Machine-learning estimates, not calculations

Task: estimate the ML-HSE06 result for the Si–Lu complex (Si_Hf–Lu_Hf) in hafnium oxide in Pca2₁ (remark: shallow levels aren't counted).
Answer: transition level below conduction band (0/-1) 5 eV